Machine-learning estimates for real and hypothetical materials (not first-principles results).

With ML-r2SCAN+rVV10 with HSE06 band edges, we obtain for the I4/mcm Ta2Ni(110)/P63/mmc SrCuAs(11-20) contact, coincidence cell 4 (remark: this method failed a lab check) a Φ_Bn of 0.4 eV.
With ML-HSE06 + SOC, we obtain for In0.125Ga0.875P/Al0.9375Ga0.0625As0.0625P0.9375 on GaAs(001) (remark: this method failed a lab check) a valence-band edge of In0.125Ga0.875P above that of Al0.9375Ga0.0625As0.0625P0.9375 of 0.5 eV.
With ML-HSE06 + SOC, we obtain for the ZnSe0.0625S0.9375/ZnTe0.5S0.5 interface, pseudomorphic on Zn0.5Mg0.5S(110) (remark: this method failed a lab check) a valence-band edge of ZnS0.9375Se0.0625 above that of ZnS0.5Te0.5 of -1.1 eV.
Calculations on Mg2Sn2As3P (C2) with ML-r2SCAN+rVV10 yield a direction-averaged phonon thermal conductivity of the isotopically pure crystal at 300 K from the Boltzmann transport equation with r2SCAN of 13 W/m·K.
Calculations on a (01-18)-oriented CdAlPS surface (R3m) with ML-GGA-PBEsol yield a specific surface energy of 0.8 J/m^2.
With ML-HSE06, we obtain for Na9IrAu7F20 (P-1) an estimated bandgap energy of 1.4 eV.
Calculations on Rb2CdSiTe2Se2 (Fmm2) with ML-HSE06 yield an enthalpy of formation of -0.9 eV atom⁻¹.
Calculations on SrCrRuP2 (I4/mmm) with ML-r²SCAN yield a shear elastic modulus of 46 GPa.
Calculations on non-crystalline Al–Ge–Zn–O (22.4 at.% Al, 12.9 at.% Ge, 2.7 at.% Zn and 62 at.% O) with ML-r2SCAN with HSE06's shift (remark: a learned potential made the glass; this method failed a lab check) yield an estimated optical band gap E_g from the Tauc plot of 4.5 eV.
With ML-r²SCAN, we obtain for the Cu host with Tl solute at T = 750 K a segregation free energy at grain boundaries (ΔF_seg) of -0.7 eV.
With ML-r²SCAN, we obtain for BaLaSnRuO6 (I-4) a valence-band hole effective mass of 6 m₀.
Calculations on a neutral zinc vacancy defect in AgZn2InTe4 (I-42m) (Zn-rich conditions) with ML-r²SCAN yield a formation energy E_f of 2.1 eV.